Machine-learning estimates, not calculations

Task: estimate the ML-predicted HSE06 hybrid DFT result for the In_C-F_C complex in 4H-silicon carbide.
Answer: binding energy (F_C²⁺ + In_C⁰ → (F_C-In_C)²⁺, isolated defects minus complex) 2.21 eV

Q: What does ML-predicted HSE06 hybrid DFT give for Fe on Hf's site next to Li on Hf's site in monoclinic HfO2 (P21/c)?
A: The binding energy (Fe_Hf²⁻ + Li_Hf³⁻ → (Fe_Hf-Li_Hf)⁵⁻, isolated defects minus complex) is -1.14 eV.